# ML estimates for materials that may not exist (not first-principles results)

ML-r²SCAN run on glassy W₆₃Mo₉Si₂₈ (at.%) (remark: a learned potential made the glass) finished: mass per unit volume = 14.58 g cm⁻³
ML-r²SCAN with HSE06 band edges run on wurtzite BSb, C_{Sb} (remark: further charges may be stable) finished: trap level E_t − E_v (0/1-) = 0.02 eV
an ML model of a dielectric-dependent hybrid + SOC run on β-AlGaO3/β-Al1.5Ga0.5O3 on β-Al0.5Ga1.5O3(001) (remark: this method failed a lab check) finished: barrier height for holes going from β-AlGaO₃ to β-Al₁.₅Ga₀.₅O₃ = 0.17 eV
ML-r²SCAN run on Hf₂NbFe(211) in #44 finished: energy of adsorption of CO (r²SCAN meta-GGA) = -3.33 eV
ML-r²SCAN+rVV10 with HSE06 band edges run on L12 NbRh₃ (100)/rock-salt MgO (100) (remark: this method failed a lab check) finished: Schottky barrier to the conduction band = 2.78 eV
ML-r²SCAN run on Pr₇BiO₈I₈ in #99 finished: m_h* = 1.41 m_e
ML-r²SCAN+rVV10 with HSE06 band edges run on cubic CoSi (100)/L-Mg₂NF (001) (remark: this method failed a lab check) finished: Schottky barrier to the conduction band = 1.55 eV
ML-r²SCAN run on Sc₅NbRu₆ in #71 finished: ΔH_f = -0.61 eV/atom
ML-r²SCAN+rVV10 run on K₂RbMg₃Al₃P₆ in #2, absolute temperature 300 K finished: isotope-pure lattice thermal conductivity (LTC) = 2.33 W/mK
ML-r²SCAN+rVV10 run on ScOBr bilayer (remark: this method failed a lab check) finished: reversible work of separation per unit interface area = 0.213 J m⁻²
ML-r²SCAN run on Si₀.₈₈Al₀.₁₂O₀.₃₀₇N₁.₀₈₉ glass (remark: a learned potential made the glass) finished: static k value = 8.0
ML-r²SCAN run on Sc3Ti2FeCu8Ni4 in P4/mmm finished: predicted band gap = 0.00 eV
ML-r²SCAN+rVV10 run on bcc Cr (110) deposited on ZnIn₄O₇ (110) (C2/c) (remark: this method failed a lab check) finished: work of separation (WoS) = 2.87 J m⁻²
ML-r²SCAN+D3 run on As₂₁Sb₁₆Te₆₃ glass (at.%) (remark: a learned potential made the glass) finished: predicted bandgap energy with band tails omitted = 0.93 eV
an ML model of the study of adsorption in HSE06 (starting from r²SCAN's structures) run on LaAl2ZnCu2Ni7 in R3m, (01-15) surface finished: energy of adsorption of OH from the Heyd–Scuseria–Ernzerhof (HSE06) functional = -1.29 eV
ML-r²SCAN with HSE06 band edges run on PdIn on β-Ga2O3(100) (remark: this method failed a lab check) finished: Schottky barrier to the conduction band = 0.48 eV